These calculated values have been blurred a little, so none is exact

Al2O3 in R-3c, Cu(i) in the +2 charge state, corundum, unpaired electrons: 1 by approximate r2SCAN -> hopping barrier for long-range diffusion (in all three dimensions) 1.8 eV
InGaZnO4 in P2/m, Ga vacancy next to interstitial H, an ordered alloy by approximate HSE06 (remark: the host may rearrange around v_Ga–H_i(+1)) -> transition level below conduction band (+1/-2) 1.34 eV
4H-SiC in P63mc, P on C's site next to S on C's site by approximate HSE06 -> depth of the +2/+1 level below the CBM 0.93 eV
MgO in Fm-3m, Ga_Mg-V_O pair by approximate HSE06 -> transition level above valence band (+3/+2) 2.12 eV
monoclinic ZrO2, Sr on Zr's site by approximate HSE06 (remark: the host may rearrange around Sr_Zr(0)) -> energy of the 0/-2 transition above the valence band top 1.07 eV
Si3N4, S interstitial in charge state 0, β-phase by approximate r2SCAN -> rate-limiting migration barrier (along [0 0 1]) 0.97 eV
wurtzite AlN in P63mc, nearest-neighbour configuration of an interstitial H atom and the H_i defect by approximate HSE06 -> equilibrium binding energy at the valence band's top -0.36 eV
diamond cubic Si in Fd-3m, platinum substituting for silicon next to tin on the silicon site by approximate HSE06 -> Fermi-level-dependent binding energy at the conduction band's bottom 0.45 eV